Estimates, from a fitted model

Columns: ML-estimated band gap energy [eV]; ML-estimated melting point [kelvins]
Mo0.1Ti0.9Ag2O3, 2.4 1193
Na2ZrO3, 5.6 1874
Nd3Sc2Al3S12, 2.1 1478
HgO0.8Te0.2, 1.1 937
Lu3TaO7, 4.4 2519
Nb2NiAs2S9, 1.1 1006
Eu1.53Sr0.3P15O32, 3.6 888
Gd1.97Tb0.03O3 (C2/m, #12), 5.3 2457
Cu0.096Ag0.004HfSe2, 1.0 1682
Se0.27Sb2S2.73 (Pnma), 1.6 812
LiZnPSe0.8S3.2, 3.1 1003
Sn0.03Ge0.97Se, 1.1 838
Tb2GeClN3 (Cmmm, #65), 2.8 1763
Rb9Hg2Bi6I2Br29, 2.4 772
Rb2SeI6, 1.3 686
TlBiPbSe3, 0.10 1029